1. barium hydride fluoride (BaHF) (P4/nmm, #129): ML-r2SCAN static dielectric constant 9.4
2. amorphous Lu₀.₉Al₀.₁O₁.₅ deposited on 4H-SiC: ML-r²SCAN with hybrid band edges (remark: a learned potential made the glass; this method failed a lab check) electron barrier 0.15 eV
3. ZrO₂(100) [Pca2₁] covered by PdTe(10-10) [P6₃/mmc]: ML-r²SCAN+rVV10 with HSE06 band edges (remark: this method failed a lab check) electron barrier 2.14 eV
4. HfMo2O8 (C2/c), Ta on Hf's site: ML-r²SCAN with HSE06 band edges (remark: further charges may be stable) transition level above valence band (+1/0) 3.48 eV
5. TcBaO₃ (C2/m, #12), (40-1) face: ML-r2SCAN ionization energy 3.43 eV
6. SnBa₈Hg₇O₁₆ (I-4, #82): ML-r²SCANh predicted band gap 1.99 eV
7. NaAuCl4 (Cmc21), (130) surface: ML-r²SCAN+rVV10 ionization energy 7.60 eV
8. NbCu₃Te₃S (R3m, #160), (11-20) face: an ML model of the study of adsorption in HSE06+D4 (starting from r²SCAN+rVV10's structures) adsorption energy of O by HSE06+D4 1.00 eV
9. Ba3OSe2 (P-3m1): ML-HSE06 electronic permittivity 4.51
10. Cu₃NbSe₄(100) [P-43m] with a LaSeF(0001) [P6₃/mmc] overlayer: ML-r²SCAN+rVV10 with HSE06 band edges valence offset (film less substrate) 0.62 eV
11. Zn₂ClO₆H₃ (P-62m, #189): ML-r2SCAN (remark: without LO-TO splitting) highest zone-center phonon frequency 3775 cm-1
12. Sc₃LaAs₄S₄O₁₂ (I4₁/a, #88): ML-r2SCAN electronic permittivity by r2SCAN 4.51
13. SiC(110) [F-43m] covered by NbAu₂(11-20) [P6/mmm]: ML-r²SCAN+rVV10 with HSE06 band edges (remark: this method failed a lab check) electron barrier 0.60 eV
14. NiY2O4 (I4/mmm): ML-r²SCAN+rVV10 (remark: without LO-TO splitting) highest zone-center phonon frequency 719 cm-1
15. CuAu(101) on LiF(110) (rock salt structure): ML-r²SCAN+rVV10 (remark: this method failed a lab check) work of separation 0.52 J/m²
16. Fe₂NbTaO₈ (Aem2, #39): ML-r²SCAN+U (remark: without LO-TO splitting) highest zone-center phonon frequency 846 cm-1
17. chromium diarsenide (CrAs₂) (Pnnm, #58), (100) face: ML-RPBE adsorption energy of O by RPBE 0.32 eV
18. TaS₂/ML GaSe junction: ML-r²SCAN+rVV10 with HSE06 band edges (remark: this method failed a lab check) electron barrier 2.45 eV
19. Co₃SiN₄ (Pmn2₁, #31): ML-r²SCAN, quasi-harmonic to first order mean linear thermal expansion at 300 K by r2SCAN 4.0 10⁻⁶/K
20. Cd₄Zn₂Sr₂Te₇Se (I-4, #82): ML-r²SCAN+rVV10 formation energy -0.84 eV/atom
21. HfCu₂Te₂Se (C2/m, #12), Sm_Hf defect: ML-HSE06 (remark: further charges may be stable; 4f levels left out) transition level above valence band (0/-1) 0.00 eV
22. Li₂HPO₄·H₂O (P-1, #2): ML-HSE06 electronic permittivity 2.24
23. Eu2SiO4 (Pnma), Si and Eu on each other's sites, charge: 0: ML-r2SCAN energy to exchange two nearby atoms 5.02 eV
24. Zr₄CaN₆ (C2/c, #15): ML-r2SCAN shear modulus 97 GPa
25. Ni3CrC (C2/m): ML-r2SCAN shear modulus 77 GPa
26. Pt₂Zn₃MgO₈ (Cmm2, #35): ML-r2SCAN mean linear thermal expansion at 300 K 5.8 ppm/K
27. amorphous Si53Al47 oxynitride with 73% N: ML-r²SCAN+rVV10 (remark: a learned potential made the glass) density 3.04 g/cm³
28. TiN(100) [Fm-3m]/Ba₂NF(01-12) [R-3m] junction: ML-r²SCAN+rVV10 (remark: this method failed a lab check) work of separation 0.67 J/m²
29. glassy TiO₂–Nb₂O₅–La₂O₃ (88.9 mol% TiO₂, 8.3 mol% Nb₂O₅, 2.8 mol% La₂O₃): ML-r²SCAN with HSE06's shift (remark: a learned potential made the glass; this method failed a lab check) predicted Tauc gap 4.05 eV
30. Hg₄Se₃S (R3m, #160), (0001) face: ML-r2SCAN work function 5.38 eV
31. film of PtSi on amorphous SiO₂: ML-r2SCAN (remark: a learned potential made the glass) unrelaxed work of separation 0.57 J/m²
32. Au₂GeS₂ (C2/m, #12): ML-r²SCAN+rVV10 (remark: without LO-TO splitting) highest zone-center phonon frequency 402 cm-1